Estimates, from a fitted model

compound | ML-estimated forbidden gap [eV]
CaGa2S6Si: 3.58
Al₀.₉Y₀.₁N: 5.06
Rb₂B₀.₆Fe₁.₄Se₇: 1.31
Ba₆AuN₅: 0.69
InH₃: 3.85
Cd₃Ho₂(PSe₄)₄: 1.98
Rb₂Ga₂Ta₂S₉: 2.19
Rb2Cd3Br8: 3.85